Machine-learning estimates, not calculations

According to surrogate r2SCAN+rVV10, NbRu(111) deposited on IrSi(101) has a work of separation of 4.4 J/m².
According to surrogate r2SCAN+rVV10, I41/amd MoB(001) on Fm-3m LaSb(100) has a work of separation of 1.9 J/m².
According to surrogate r2SCAN+rVV10, ZrSe2(0001) deposited on Ta2O5(100) has a work of separation of 0.3 J/m².
According to surrogate r2SCAN+rVV10, Co(0001) in contact with Ti-ended Ti2SnC(0001) (remark: this method has passed no lab check, and failed one on pairs that react) has a work of separation of 4.9 J/m².
At the surrogate r2SCAN+rVV10 level, P-6m2 NbN(10-11) on Im-3m W(100) shows a work of separation of 4.3 J/m².
According to surrogate r2SCAN+rVV10, P4/mbm Nb3B2(110) on P-3m1 Ag2F(01-11) has a work of separation of 3.1 J/m².
At the surrogate r2SCAN+rVV10 level, YAg(110) deposited on As2Se3(010) (remark: this method failed a lab check: work of separation) shows a work of separation of 2.3 J/m².
At the surrogate r2SCAN+rVV10 level, Fd-3m ZrW2(110) on I-43d Cu15Si4(110) shows a work of separation of 4.4 J/m².
According to surrogate r2SCAN+rVV10, Ta2Ni(110) deposited on MgI2(0001) (remark: this method failed a lab check: work of separation) has a work of separation of 0.5 J/m².
At the surrogate r2SCAN+rVV10 level, Re(0001) deposited on Mo3Ge(111) shows a work of separation of 4.8 J/m².
According to surrogate r2SCAN+rVV10, Ba3SnO(100) deposited on Zr5Te4(110) has a work of separation of 1.1 J/m².
According to surrogate r2SCAN+rVV10, Fm-3m LuS(100) on Pm-3m Cu3Au(111) has a work of separation of 2 J/m².
According to surrogate r2SCAN+rVV10, Fm-3m PrH2(111) on C2/m Ni3Sn4(100) has a work of separation of 2.1 J/m².
According to surrogate r2SCAN+rVV10, Ga(010) on Ta-ended Ta2AlC(0001) (211 MAX structure) (remark: this method has passed no lab check, and failed one on pairs that react) has a work of separation of 3.8 J/m².
According to surrogate r2SCAN+rVV10, C2/m Nb6C5(11-1) on I4/mcm CuAl2(101) has a work of separation of 3.1 J/m².
At the surrogate r2SCAN+rVV10 level, TcP3(100) deposited on KCl(100) shows a work of separation of 0.2 J/m².
At the surrogate r2SCAN+rVV10 level, Ce(111) in contact with baddeleyite-type HfO2(111) (remark: this method failed a lab check: a work of adhesion's change between two substrates) shows a work of separation of 1.9 J/m².
At the surrogate r2SCAN+rVV10 level, Pnma Ni2Si(001) on Pnma ThS2(011) (remark: this method failed a lab check: work of separation) shows a work of separation of 1.7 J/m².
According to surrogate r2SCAN+rVV10, Cr5B3(112) deposited on WP2(010) has a work of separation of 3.7 J/m².
At the surrogate r2SCAN+rVV10 level, ZrN(100) deposited on HfSiS(001) shows a work of separation of 1.3 J/m².
At the surrogate r2SCAN+rVV10 level, HoTl(110) deposited on VTc(110) shows a work of separation of 3.3 J/m².
According to surrogate r2SCAN+rVV10, Sb2Te3(0001) deposited on Cs2TeCl6(111) has a work of separation of 0.2 J/m².
At the surrogate r2SCAN+rVV10 level, CuSe2(010) deposited on CoSn(0001) shows a work of separation of 2.1 J/m².
According to surrogate r2SCAN+rVV10, TbHg(110) deposited on AgGaS2(101) (remark: this method failed a lab check: work of separation) has a work of separation of 1.9 J/m².
According to surrogate r2SCAN+rVV10, LaCu2(10-10) deposited on ZrSi2(001) has a work of separation of 3.2 J/m².
At the surrogate r2SCAN+rVV10 level, Mg(0001) deposited on CaGe2O5(010) (remark: this method failed a lab check: work of separation) shows a work of separation of 0.8 J/m².
At the surrogate r2SCAN+rVV10 level, P63/mmc Cd(10-11) on Pmmm KAuO2(010) (remark: this method failed a lab check: work of separation) shows a work of separation of 0.3 J/m².
According to surrogate r2SCAN+rVV10, ZrAl3(101) deposited on TiSi2(010) (Cmcm) has a work of separation of 2.9 J/m².
According to surrogate r2SCAN+rVV10, ZrTe(10-10) deposited on Mg2V2O7(001) (remark: this method failed a lab check: work of separation) has a work of separation of 0.4 J/m².
At the surrogate r2SCAN+rVV10 level, Ir(111) deposited on ferroelectric orthorhombic HfO2(110) (remark: this method failed a lab check: work of separation) shows a work of separation of 2 J/m².
According to surrogate r2SCAN+rVV10, K2SiF6(110) deposited on SrF2(110) has a work of separation of 0.5 J/m².
According to surrogate r2SCAN+rVV10, P63/mmc Re(0001) on I4/m Ba2CaWO6(101) (remark: this method failed a lab check: work of separation) has a work of separation of 0.7 J/m².